# Learned estimates of DFT results for real and hypothetical materials

compound & method & remark & density (d) [g cm⁻³] \\
\hline
Si-Zr-Y-Ti-O glass (cation ratio Si:Zr:Y:Ti = 45:21:19:15) & ML-r²SCAN+rVV10 & a learned potential made the glass & 3.77 \\
germanium-tellurium-selenium glass (33 at.% Ge, 29 at.% Te and 38 at.% Se) & ML-r²SCAN+rVV10 & a learned potential made the glass & 4.77 \\
amorphous Al65Mg23Ge12 oxide & ML-r²SCAN+rVV10 & a learned potential made the glass & 3.35 \\
glassy niobium-aluminum (73 at.% Nb and 27 at.% Al) & ML-DFT-r2SCAN & a learned potential made the glass & 7.00 \\
Si-La-Zr-O glass (cation ratio Si:La:Zr = 65:30:5) & ML-r²SCAN+rVV10 & a learned potential made the glass & 3.86 \\
Si-P-O glass (cation ratio Si:P = 65:35) & ML-r²SCAN+rVV10 & a learned potential made the glass & 2.34 \\
amorphous Ge32Lu11Se53Te4 & ML-r²SCAN+rVV10 & a learned potential made the glass & 5.22 \\
germanium-tellurium glass (8 at.% Ge and 92 at.% Te) & ML-r²SCAN+rVV10 & a learned potential made the glass & 5.64 \\
glassy iron-zirconium-gallium-molybdenum (42 at.% Fe, 27 at.% Zr, 22 at.% Ga and 9 at.% Mo) & ML-DFT-r2SCAN & a learned potential made the glass & 7.51 \\
W-Al-O glass (cation ratio W:Al = 59:41) & ML-r²SCAN+rVV10 & a learned potential made the glass & 4.85 \\
amorphous C52Te43Ti5 oxide & ML-r²SCAN+rVV10 & a learned potential made the glass & 4.46 \\
gallium-tellurium-sulfur glass (36 at.% Ga, 57 at.% Te and 7 at.% S) & ML-r²SCAN+rVV10 & a learned potential made the glass & 5.21 \\
glassy aluminum-titanium-boron-phosphorus (68 at.% Al, 8 at.% Ti, 4 at.% B and 20 at.% P) & ML-DFT-r2SCAN & a learned potential made the glass & 3.25 \\
glassy tungsten-cobalt-zirconium (66 at.% W, 29 at.% Co and 5 at.% Zr) & ML-DFT-r2SCAN & a learned potential made the glass & 15.96 \\
Si-P-B-Al-O glass (cation ratio Si:P:B:Al = 50:30:13:7) & ML-r²SCAN+rVV10 & a learned potential made the glass & 2.28 \\
amorphous Cu52Si33B15 & ML-DFT-r2SCAN & a learned potential made the glass & 5.95 \\
Ba-Ta-In-O glass (cation ratio Ba:Ta:In = 39:36:25) & ML-r²SCAN+rVV10 & a learned potential made the glass & 6.59 \\
silicon-sulfur glass (44 at.% Si and 56 at.% S) & ML-r²SCAN+rVV10 & a learned potential made the glass & 2.05 \\
Al-La-Ge-O glass (cation ratio Al:La:Ge = 43:29:28) & ML-r²SCAN+rVV10 & a learned potential made the glass & 4.58 \\
amorphous Ba67Al33 oxide & ML-r²SCAN+rVV10 & a learned potential made the glass & 4.95 \\
amorphous Sn44Ga42Sb14 oxide & ML-r²SCAN+rVV10 & a learned potential made the glass & 6.09 \\
W-doped Ta2O5 glass (17 cation % W) & ML-r²SCAN+rVV10 & a learned potential made the glass & 7.02 \\
amorphous Al49La29Hf22 oxide & ML-r²SCAN+rVV10 & a learned potential made the glass & 5.73 \\
Sn-Al-Ge-O glass (cation ratio Sn:Al:Ge = 47:46:7) & ML-r²SCAN+rVV10 & a learned potential made the glass & 5.20 \\